Estimated by a model fitted to DFT

Task: estimate the estimated DFT-HSE06 result for Sr on Hf's site next to interstitial Co in monoclinic HfO2 (P21/c).
Answer: pair binding energy (positive means attraction) for Sr_Hf⁻² + Coᵢ⁺² ⇌ (Sr_Hf-Coᵢ)⁰ 1.3 eV

Q: What does ML-predicted DFT-r2SCAN give for Ru interstitial migration in θ-alumina (charge state 0)?
A: The migration barrier is 0.65 eV.

Q: What does ML-estimated DFT-HSE06 give for Se on O's site next to Zr on Hf's site in HfSiO4 (I41/amd) (remark: shallow levels aren't counted)?
A: The (+4/+2) CTL above the VBM is 0.52 eV.

Q: What does ML-predicted DFT-HSE06 give for the In–P complex (InC–PSi) in 4H-silicon carbide (remark: shallow levels aren't counted)?
A: The (+2/+1) CTL above the VBM is 0.42 eV.

Task: estimate the ML-DFT-r2SCAN result for K interstitial migration in fluorite-type calcium fluoride (charge state +1).
Answer: migration barrier 2.04 eV

Q: What does surrogate DFT-HSE06 give for interstitial Cl next to interstitial Fe in diamond cubic Si (Fd-3m) (remark: shallow levels aren't counted)?
A: The (+2/+1) CTL above the VBM is 0.14 eV.

Task: estimate the ML-estimated DFT-HSE06 result for the Sb–Y complex (SbZr–YZr) in HZO (Pc) (an ordered alloy) (remark: shallow levels aren't counted).
Answer: (0/-2) CTL above the VBM 4.08 eV

Q: What does ML-DFT-HSE06 give for the Hf–vacancy complex (HfGa–VGa) in hexagonal gallium nitride?
A: The pair binding energy (positive means attraction) for neutral pair from neutral constituents is 2.82 eV.